Approximate values: calculated results with some random noise added.

The approximate r²SCAN energy of the highest saddle point for an impurity jump for Al migration by the vacancy mechanism in BN (F-43m, zinc-blende, on B's site, paired with a vacancy of B, charge -3) is about 0.58 eV.
Going by approximate HSE06, the energy of the highest saddle point for an impurity jump for diffusion of Zn-site Cu via Zn vacancies in zinc-blende ZnS (F-43m, No. 216, q=-2, unpaired electrons: 1) should be about 0.8 eV.
Next is Cl migration by the vacancy mechanism in Y2O3 (Ia-3, bixbyite, on O's site, paired with a vacancy of O, charge +3), where approximate HSE06 puts the energy of the highest saddle point for an impurity jump at 1.77 eV.
Method: approximate HSE06; property: energy of the highest saddle point for an impurity jump; structure: diffusion of C-site Sn via C vacancies in diamond-cubic carbon (Fd-3m, No. 227, q=-2) (remark: r2SCAN's barrier changed by -0.90 eV from the smaller supercell to the larger, so it may not be converged in the cell's size); value: 9.88 eV.
Next is diffusion of Rh-site Au via Rh vacancies in fcc metallic rhodium (Fm-3m, No. 225), where approximate r²SCAN puts the energy of the highest saddle point for an impurity jump at 1.24 eV.
Our approximate r²SCAN estimate of the energy of the highest saddle point for an impurity jump for diffusion of Zn-site In via Zn vacancies in zinc-blende ZnSe (F-43m, No. 216, q=-1) is about 0.90 eV.
For diffusion of Ti-site Y via Ti vacancies in anatase titania (I4_1/amd, No. 141, q=-5) (remark: The guest and the vacancy have formal charges of one sign, so they may repel, and be kept together only by the definition), we find the approximate HSE06 energy of the highest saddle point for an impurity jump to be about 1.47 eV.
Turning to diffusion of Ga-site B via Ga vacancies in wurtzite gallium(III) nitride (P6_3mc, No. 186, q=-3), the approximate r²SCAN energy of the highest saddle point for an impurity jump amounts to 1.6 eV.
For the energy of the highest saddle point for an impurity jump for diffusion of Pt-site Pd via Pt vacancies in fcc platinum (Fm-3m, No. 225), the approximate r²SCAN value is about 1.47 eV.
The energy of the highest saddle point for an impurity jump that approximate HSE06 assigns to diffusion of Y-site B via Y vacancies in bixbyite yttrium(III) oxide (Ia-3, No. 206, q=-3) is 2.6 eV.
If approximate r²SCAN is used for diffusion of Y-site Ge via Y vacancies in bixbyite yttrium(III) oxide (Ia-3, No. 206, q=-2), the resulting energy of the highest saddle point for an impurity jump is 2.09 eV.
Based on approximate HSE06, the energy of the highest saddle point for an impurity jump for B migration by the vacancy mechanism in GaN (P63mc, wurtzite, on Ga's site, paired with a vacancy of Ga, charge -3) is estimated at about 2.47 eV.
Turning to diffusion of Rh-site Co via Rh vacancies in fcc metallic rhodium (Fm-3m, No. 225), the approximate r²SCAN energy of the highest saddle point for an impurity jump amounts to about 0.9 eV.
